{"compound": "La0.5Bi0.5ScO3/SrZr0.75Ti0.25O3 on KTaO3(001)", "method": "an ML model of a dielectric-dependent hybrid+SOC", "remark": "this method failed a lab check", "electron barrier from the first layer into the second [eV]": -0.2}